Estimated by a model fitted to DFT

At the estimated r²SCAN+rVV10 level, cubic lithium bromide (100)/rhombohedral Sr$_3$P$_2$O$_8$(01$\bar{1}$2) shows an interfacial work of separation of 0.55 J/m^2.
According to estimated r²SCAN+rVV10, Pb(111) on ZnWO4(010) (wolframite structure) (remark: this method failed a lab check: a work of adhesion's change between two substrates) has an interfacial work of separation of 0.47 J/m^2.
According to estimated r²SCAN+rVV10, cubic lanthanum aluminate (110)/monoclinic scandium tantalate (010) has an interfacial work of separation of 1.91 J/m^2.
According to estimated r²SCAN+rVV10, hexagonal tungsten carbide (11$\bar{2}$0)/silica(101) (I$\bar{4}$2d) (remark: this method failed a lab check: work of separation) has an interfacial work of separation of 2.57 J/m^2.
According to estimated r²SCAN+rVV10, hexagonal hafnium diboride (11$\bar{2}$0)/fcc aluminum(100) has an interfacial work of separation of 3.31 J/m^2.
According to estimated r²SCAN+rVV10, Pnma Ca2Si(100) on Fm-3m GeTe(100) has an interfacial work of separation of 1.28 J/m^2.
According to estimated r²SCAN+rVV10, B$_{27}$-TiB(210)/hexagonal dihafnium sulfide (0001) has an interfacial work of separation of 3.77 J/m^2.
At the estimated r²SCAN+rVV10 level, Fm-3m Xe(110) on I-42d CdGeAs2(100) shows an interfacial work of separation of 0.16 J/m^2.
According to estimated r²SCAN+rVV10, Pm-3m ZrIr3(110) on I41/amd Sn(100) has an interfacial work of separation of 3.72 J/m^2.
According to estimated r²SCAN+rVV10, monoclinic Nb$_6$C$_5$(110)/β-NaN$_3$(01$\bar{1}$2) (remark: this method failed a lab check: work of separation) has an interfacial work of separation of 1.13 J/m^2.
According to estimated r²SCAN+rVV10, orthorhombic Ta$_5$B$_6$(010)/orthorhombic Pt$_2$Ge$_3$(100) has an interfacial work of separation of 4.04 J/m^2.
According to estimated r²SCAN+rVV10, cubic lead sulfide (100)/tetragonal thorium oxyselenide (001) has an interfacial work of separation of 0.69 J/m^2.
According to estimated r²SCAN+rVV10, cubic scandium dodecaboride (110)/orthorhombic scandium monogermanide (001) has an interfacial work of separation of 2.83 J/m^2.
According to estimated r²SCAN+rVV10, Pm-3m LaMg(110) on Fm-3m Cu(110) has an interfacial work of separation of 2.7 J/m^2.
According to estimated r²SCAN+rVV10, hexagonal Ta$_2$AlC(0001)/rhombohedral molybdenum diboride (10$\bar{1}$4) has an interfacial work of separation of 5.11 J/m^2.
According to estimated r²SCAN+rVV10, I4/mmm TiGa3(001) on Im-3m Ta(100) has an interfacial work of separation of 3.71 J/m^2.
At the estimated r²SCAN+rVV10 level, tetragonal barium orthostannate (001)/tetragonal Ba$_2$ZrO$_4$(001) shows an interfacial work of separation of 1.48 J/m^2.
At the estimated r²SCAN+rVV10 level, R-3m RbErS2(0001) on R-3m RbTmO2(0001) shows an interfacial work of separation of 0.53 J/m^2.
According to estimated r²SCAN+rVV10, Pd(001) on AlN(10−10) (wurtzite structure) (remark: this method failed its lab check) has an interfacial work of separation of 2.84 J/m^2.
At the estimated r²SCAN+rVV10 level, A15 trichromium silicide (110)/tetragonal Nb$_3$B$_2$(100) shows an interfacial work of separation of 5.72 J/m^2.
According to estimated r²SCAN+rVV10, hexagonal Pm(0001)/cubic SrMg(100) has an interfacial work of separation of 1.53 J/m^2.
According to estimated r²SCAN+rVV10, hexagonal tungsten carbide (10$\bar{1}$1)/orthorhombic Ir$_3$Si$_4$(100) has an interfacial work of separation of 4.03 J/m^2.
At the estimated r²SCAN+rVV10 level, cubic HoTl(111)/cubic cobalt disilicide (110) shows an interfacial work of separation of 2.75 J/m^2.
At the estimated r²SCAN+rVV10 level, I4/mmm Pt2Si(112) on Pnma SrZrO3(001) (remark: this method failed a lab check: work of separation) shows an interfacial work of separation of 1.39 J/m^2.
According to estimated r²SCAN+rVV10, monoclinic Nb$_2$Se$_3$(10$\bar{1}$)/body-centered tetragonal indium(001) has an interfacial work of separation of 0.61 J/m^2.
According to estimated r²SCAN+rVV10, cubic HoTl(110)/pyrochlore lanthanum zirconate (110) (remark: this method failed a lab check: work of separation) has an interfacial work of separation of 1.2 J/m^2.
At the estimated r²SCAN+rVV10 level, orthorhombic ditungsten carbide (010)/tetragonal VNi$_3$(112) shows an interfacial work of separation of 4.97 J/m^2.
According to estimated r²SCAN+rVV10, I4/mcm Zr2Ni(110) on P63/mmc Ti(0001) has an interfacial work of separation of 3.97 J/m^2.
According to estimated r²SCAN+rVV10, the interface between osmium(0001) and yttrium disilicate (111) (remark: this method failed a lab check: a work of adhesion's change between two substrates) has an interfacial work of separation of 0.95 J/m^2.
According to estimated r²SCAN+rVV10, Pnma ZrPtGe(100) on Fm-3m PtIn2(111) has an interfacial work of separation of 2.56 J/m^2.
According to estimated r²SCAN+rVV10, I4/m Hf5Te4(100) on Ama2 Sr2GeSe4(100) (remark: this method failed a lab check: work of separation) has an interfacial work of separation of 0.82 J/m^2.
At the estimated r²SCAN+rVV10 level, tetragonal molybdenum dioxide (001)/cubic rubidium selenide (111) (remark: this method failed a lab check: work of separation) shows an interfacial work of separation of 0.62 J/m^2.